At the ML-r²SCAN level, MnZnAu (I4mm) shows a volume-normalized absorption cross section of a small nanosphere in water (700–1350 nm) of 6.06 μm²/μm³.

According to ML-r²SCAN, SrAgGaGe2 (I-4m2) has a volume-normalized absorption cross section of a small nanosphere in water (700–1350 nm) of 5.50 μm²/μm³.

According to ML-r²SCAN, PdAu2ScCa (#119) has a volume-normalized absorption cross section of a small nanosphere in water (700–1350 nm) of 7.75 μm²/μm³.

According to ML-r²SCAN, Zn3GeIr2Pd6 (#38) has a volume-normalized absorption cross section of a small nanosphere in water (700–1350 nm) of 4.28 μm²/μm³.

According to ML-r²SCAN+rVV10, AuBa6Te5 (#12) has a volume-normalized absorption cross section of a small nanosphere in water (700–1350 nm) of 6.53 μm²/μm³.

At the ML-r²SCAN level, AlHfGe4 (#38) shows a volume-normalized absorption cross section of a small nanosphere in water (700–1350 nm) of 3.25 μm²/μm³.

At the ML-r²SCAN level, Ni3CuSbAs (#4) shows a volume-normalized absorption cross section of a small nanosphere in water (700–1350 nm) of 5.06 μm²/μm³.

According to ML-r²SCAN, Pd2Co2Fe6CaBa2 (#12) has a volume-normalized absorption cross section of a small nanosphere in water (700–1350 nm) of 6.09 μm²/μm³.